ML estimates for known or invented materials (not simulated directly).

monoclinic YTaO₄ [P2/c, No. 13], Cl at the O position by ML-r2SCAN with HSE06 band edges (remark: further charges may be stable) -> transition level above valence band (+1/0) 4.6 eV
trigonal CaB₂TeO₆ [P3₂, No. 145] by ML-r2SCANh (remark: without LO-TO splitting) -> top optical phonon 1332 cm-1
antifluorite Ca₂Ge, Cr at the Ge position by ML-r2SCAN with HSE06 band edges (remark: further charges may be stable) -> transition level above valence band (0/-1) 0.8 eV
monoclinic DyTiO₃F [C2/m, No. 12] by ML-DFT-r2SCAN -> energy of formation -3.8 eV/atom
tetragonal SrCu₄P₃ [P4/mmm, No. 123] by ML-DFT-r2SCAN -> shear modulus 53 GPa
(130) orthorhombic FeAg₂Ir₂ surface [Cmmm, No. 65] by ML-RPBE -> adsorption energy of C by RPBE 2.2 eV
β-(InₓGa₁₋ₓ)₂O₃ (x = 0.125)–β-AlₓIn₁₋ₓGaO₃ (x = 0.5) heterointerface grown on β-Al₀.₅Ga₁.₅O₃(2̄01) by an ML model of a dielectric-dependent hybrid with spin–orbit coupling (remark: this method failed a lab check) -> electron barrier from the first layer into the second 0.1 eV
SnGeSe4 [P-42c] by ML-r2SCAN+rVV10 (remark: without LO-TO splitting) -> top optical phonon 302 cm-1
monoclinic Si₃V₂O₆ [C2/m, No. 12] by ML-DFT-r2SCAN -> shear modulus 66 GPa
tetragonal BaCa₄S₅ [I4/mmm, No. 139], Ca vacancy by ML-r2SCAN+rVV10 with HSE06 band edges (remark: further charges may be stable) -> transition level above valence band (0/-1) 0.7 eV
NbV2Cr8Mo8 [Fm-3m], (110) surface by ML-DFT-r2SCAN -> work function 4.6 eV
monoclinic Ni₅Zn₃In₂ [C2/m, No. 12] by ML-DFT-r2SCAN -> bulk modulus 145 GPa
cubic CoSi₂(111) with a monoclinic MoO₂(010) overlayer, fit 2 by ML-r2SCAN+rVV10 (remark: this method failed a lab check) -> work of separation 1.9 J/m²
Bi3Mo4O16 [Cc], neutral O vacancy, O-rich by ML-DFT-r2SCAN -> defect formation energy 2.8 eV
amorphous hafnium lanthanum aluminum boron oxide (La/(Hf+La+Al+B) = 0.2, Al/(Hf+La+Al+B) = 0.12, B/(Hf+La+Al+B) = 0.08) by ML-r2SCAN+rVV10 (remark: a learned potential made the glass) -> formation energy -3.6 eV/atom
orthorhombic RbBaNbO₄ [Pnma, No. 62], Nb self-interstitial by ML-DFT-HSE06 (remark: further charges may be stable) -> transition level above valence band (+1/0) 4.7 eV
monoclinic CaNb₉In₃Te₁₂Au₄ [C2, No. 5] by ML-DFT-r2SCAN -> energy of formation -0.5 eV/atom
InP/GaP on GaAs(001) by ML-HSE06 with spin–orbit coupling (remark: this method failed a lab check) -> hole barrier from the first layer into the second 0.0 eV
La2Pd2Se [R-3m], (11-26) surface by ML-DFT-PBEsol -> surface energy 0.9 J/m2
tetragonal Ca₄Bi₂O [I4/mmm, No. 139], Sn at the Bi position by ML-r2SCAN+rVV10 with HSE06 band edges (remark: further charges may be stable) -> transition level above valence band (0/-1) 0.1 eV
P212121 KAs(001) on Fm-3m Cu(111), fit 4 by ML-r2SCAN+rVV10 (remark: this method failed a lab check) -> work of separation 0.9 J/m²
(112) tetragonal Pd₂CrAl surface [I4/mmm, No. 139] by ML-RPBE -> adsorption energy of O by RPBE -0.5 eV
Cr(110)/HfSiO₄(101) (zircon type) by ML-r2SCAN+rVV10 with HSE06 band edges -> electron barrier 3.0 eV
InₓGa₁₋ₓSb (x = 0.4375)–Al₀.₀₆₂₅Ga₀.₉₃₇₅As₀.₀₆₂₅Sb₀.₉₃₇₅ heterointerface grown on ZnSe(001) by ML-HSE06 with spin–orbit coupling (remark: this method failed a lab check) -> electron barrier from the first layer into the second 0.3 eV
(011̄5) rhombohedral Hf₂CO surface [R3̄m, No. 166] by ML-DFT-r2SCAN -> adsorption energy of O by r2SCAN -2.7 eV
Sb(0001)/TiSi-ended Ti₅Si₃(0001) (Mn5Si3 type) by ML-r2SCAN+rVV10 (remark: this method failed a lab check) -> work of separation 1.4 J/m²
GaSbSe3 [Pnma], (100) surface by ML-r2SCAN+D4 -> ionization energy 5.7 eV
Ta₂Co contact on AlGaN₂(0001̄) by ML-DFT-r2SCAN -> interface energy 1.0 J/m²
LaScO3/SrGe0.5Sn0.5O3 on NaTaO3(001) by an ML model of a dielectric-dependent hybrid with spin–orbit coupling (remark: this method failed a lab check) -> electron barrier from the first layer into the second -3.0 eV
tetragonal SrCa₂GeSe₄ [I4mm, No. 107] by ML-r2SCAN+rVV10 -> energy of formation -1.8 eV/atom
orthorhombic Ag₃NbSe₂Te₂ [Cmm2, No. 35] by ML-r2SCAN and r2SCAN+rVV10 -> electronic permittivity 6.4
cubic CdSe(100) with a cubic NdTe(100) overlayer by ML-r2SCAN+rVV10 (remark: this method failed a lab check) -> work of separation 0.9 J/m²